Output of a DFT surrogate for possibly hypothetical materials (not first-principles results)

Q: What does ML-r²SCAN give for Ca<sub>2</sub>NiRuMo<sub>4</sub> (space group Amm2, No. 38)?
A: The unscreened free-electron (Drude) plasma energy is 3.53 eV.

Task: estimate the ML-r2SCAN+rVV10 result for Pm-3m RbMnF3(100) on R-3m RbSmS2(0001).
Answer: smallest cross-interface atomic separation 2.75 Å

Task: estimate the ML-r2SCAN+U shifted to the HSE06 gap result for Sr4AlCrAs2O13 (space group C2/m).
Answer: refractive-index anisotropy at 589 nm 0.066

Task: estimate the ML-r2SCAN+rVV10 result for amorphous B54Se25Te21 (remark: a learned potential made the glass).
Answer: mean bond distance 2.209 Å